Estimated by a model fitted to DFT

Q: What does ML-predicted r2SCAN+rVV10 give for a SrHCl (001) [P4/nmm]/Cu₂ZnGeSe₄ (001) [I-42m] stack?
A: The work of separation is 0.39 J m⁻².